{"compound": "MnZnCa3O6", "space_group": "R-3c", "system": "300 K", "method": "ML-r²SCAN+U", "thermal diffusivity α (lattice only) [mm²/s]": 1.29}
{"compound": "GaInB2Te4O15", "space_group": "C2/c", "system": "300 K", "method": "ML-r2SCAN", "thermal diffusivity α (lattice only) [mm²/s]": 1.05}
{"compound": "Sr3Ba3As4P2", "space_group": "P-62m", "system": "300 K", "method": "ML-r²SCAN+rVV10", "thermal diffusivity α (lattice only) [mm²/s]": 1.89}
{"compound": "Y2GaPaO7", "space_group": "Imma", "system": "at 300 K", "method": "ML-r2SCAN", "thermal diffusivity α (lattice only) [mm²/s]": 1.02}
{"compound": "SrGeV2S8", "space_group": "C2/c", "system": "300 K", "method": "ML-r2SCAN", "thermal diffusivity α (lattice only) [mm²/s]": 0.57}
{"compound": "Pr2O2S", "space_group": "P-3m1", "system": "300 K", "method": "ML-r2SCAN", "thermal diffusivity α (lattice only) [mm²/s]": 7.5}
{"compound": "ZnMg2Hf6Sr3O18", "space_group": "R-3", "system": "300 K", "method": "ML-r²SCAN+U", "thermal diffusivity α (lattice only) [mm²/s]": 1.30}
{"compound": "NiCaCoF7", "space_group": "Pnma", "system": "at 300 K", "method": "ML-r²SCAN+U", "thermal diffusivity α (lattice only) [mm²/s]": 0.78}
{"compound": "CdSrBaP2", "space_group": "Cmc21", "system": "300 K", "method": "ML-r²SCAN+rVV10", "thermal diffusivity α (lattice only) [mm²/s]": 1.70}
{"compound": "ZnBe2Te3", "space_group": "Imm2", "system": "300 K", "method": "ML-r2SCAN", "thermal diffusivity α (lattice only) [mm²/s]": 15.8}
{"compound": "HfNF", "space_group": "I-4m2", "system": "300 K", "method": "ML-r²SCAN+rVV10", "thermal diffusivity α (lattice only) [mm²/s]": 3.87}
{"compound": "Ca3Mg2Fe(SiO3)6", "space_group": "P-1", "system": "at 300 K", "method": "ML-r²SCAN+U", "thermal diffusivity α (lattice only) [mm²/s]": 1.79}
{"compound": "ordered Sn0.25Si0.75O2", "space_group": "P3221", "system": "300 K", "method": "ML-r²SCAN+U", "thermal diffusivity α (lattice only) [mm²/s]": 1.17}
{"compound": "Si3TeS2", "space_group": "Fdd2", "system": "300 K", "method": "ML-r²SCAN+rVV10", "thermal diffusivity α (lattice only) [mm²/s]": 1.34}
{"compound": "GaBeSbSe", "space_group": "R3m", "system": "300 K", "method": "ML-r²SCAN+rVV10", "thermal diffusivity α (lattice only) [mm²/s]": 16.9}
{"compound": "GaIn3AlN5", "space_group": "Cmc21", "system": "300 K", "method": "ML-r2SCAN", "thermal diffusivity α (lattice only) [mm²/s]": 22.4}